Surrogate-model predictions

Within ML-estimated r2SCAN+rVV10, HfTe<sub>2</sub>(0001) deposited on CeO<sub>2</sub>(111) (remark: this method failed a lab check: work of separation) is found to have an interfacial work of separation of 0.46 J/m^2.
I4/mmm MoSi2(101) on I41/a HfGeO4(112) was studied in ML-estimated r2SCAN+rVV10 (remark: this method failed a lab check: work of separation), where its interfacial work of separation equals 1.92 J/m^2.
Within ML-estimated r2SCAN+rVV10, Fm-3m PbS(100) on P42/mnm ZnF2(100) is found to have an interfacial work of separation of 0.41 J/m^2.
Within ML-estimated r2SCAN+rVV10, the CuAu(101)/YB<sub>2</sub>(10−11) interface (remark: this method has passed no lab check, and failed one on pairs that react) is found to have an interfacial work of separation of 2.8 J/m^2.
Within ML-estimated r2SCAN+rVV10, Ga(001) deposited on TmAu(111) is found to have an interfacial work of separation of 2.38 J/m^2.
Within ML-estimated r2SCAN+rVV10, TaN(10-11) (P-62m) deposited on GeAsSe(001) (remark: this method failed a lab check: work of separation) is found to have an interfacial work of separation of 1.11 J/m^2.
Within ML-estimated r2SCAN+rVV10, MoC(11-20) deposited on CoSn(20-21) is found to have an interfacial work of separation of 3.33 J/m^2.
CdTe(100) deposited on BP(100) was studied in ML-estimated r2SCAN+rVV10, where its interfacial work of separation equals 1.56 J/m^2.
Within ML-estimated r2SCAN+rVV10, the Sr(001)/LaInO<sub>3</sub>(100) interface (remark: this method failed a lab check: a work of adhesion's change between two substrates) is found to have an interfacial work of separation of 1.84 J/m^2.
Within ML-estimated r2SCAN+rVV10, CoPt(001) deposited on ZrSi(010) is found to have an interfacial work of separation of 5.52 J/m^2.
Within ML-estimated r2SCAN+rVV10, Mo<sub>2</sub>B(001) deposited on BaO(100) (remark: this method failed a lab check: work of separation) is found to have an interfacial work of separation of 1.45 J/m^2.
Within ML-estimated r2SCAN+rVV10, the La(001)/OsB<sub>2</sub>(110) interface (remark: this method has passed no lab check, and failed one on pairs that react) is found to have an interfacial work of separation of 2.9 J/m^2.
Within ML-estimated r2SCAN+rVV10, Hf(0001) deposited on V<sub>2</sub>AlC(0001) is found to have an interfacial work of separation of 4.6 J/m^2.
La<sub>2</sub>O<sub>2</sub>S(0001) deposited on hexagonal CdS(10-10) was studied in ML-estimated r2SCAN+rVV10, where its interfacial work of separation equals 0.88 J/m^2.
Within ML-estimated r2SCAN+rVV10, Cs<sub>2</sub>O(0001) deposited on hexagonal GaN(0001)B is found to have an interfacial work of separation of 0.85 J/m^2.
Within ML-estimated r2SCAN+rVV10, Ta<sub>2</sub>C(0001) deposited on PdGe(011) is found to have an interfacial work of separation of 3.52 J/m^2.